Surrogate-model predictions

Pd(001)/CaSnO3(001) interface | ML-r2SCAN+rVV10 (remark: this method failed a lab check: a work of adhesion's change between two substrates) | reversible work per unit area to separate the interface into two free surfaces: 1.6 J/m²
CdTe(111)B covered by TaB2(0001) | ML-r2SCAN+rVV10 (remark: this method failed a lab check: work of separation) | work per unit area to separate the interface into two free surfaces: 2.5 J/m²